Estimates from a network trained on simulations for known or invented materials.

Calculations on the AlSb (110)–Ti₃Sb interface with ML-DFT-r2SCAN yield an interface energy of 0.59 J/m^2.

Calculations on La/Si-doped Al₂O₃ glass (12 cation % La and 4 cation % Si) with an ML model of a learned potential yield a density of 3.46 g/cm³.

Calculations on WC on GaN(000-1) with ML-r2SCAN with HSE06 band edges (remark: this method failed a lab check) yield a Schottky barrier to the conduction band of 0.51 eV.

With ML-r2SCAN+rVV10, we obtain for SnCs₂Te₃ (Pa3̄) an effective mass (holes) of 2.48 m_e.

Calculations on HgRb₆O₄ (P6₃mc) with ML-DFT-r2SCAN yield an electron band mass of 0.46 m_e.

Calculations on amorphous C51Si40H9 at 2.672 g/cm³ with ML-DFT-r2SCAN (remark: a learned potential made the glass) yield a static k value of 10.8.

Calculations on Ni₆V₂GeAs₄ (P3̄m1) with ML-DFT-r2SCAN yield a formation energy per atom of -0.32 eV per atom.

With ML-r2SCAN+rVV10, we obtain for HgCa₂As₂ (Cmc2₁) (remark: without LO-TO splitting) a highest phonon wavenumber at q = 0 (without LO–TO splitting) of 234 1/cm.

Calculations on germanium-antimony-tellurium-selenium glass (9 at.% Ge, 24 at.% Sb, 12 at.% Te and 55 at.% Se) with an ML model of a learned potential yield a density of 4.93 g/cm³.

Calculations on WMgO₄ (P2₁/c) with ML-DFT-HSE06 yield a static dielectric constant ε_0 of 41.3.

With ML-DFT-r2SCAN, we obtain for the (100) facet of AuPt₅Sc₂ (Pbam) a surface energy of 2.00 J/m^2.

With ML-DFT-r2SCAN, we obtain for RhTi4Te8 (C2/m) a formation energy per atom of -0.78 eV per atom.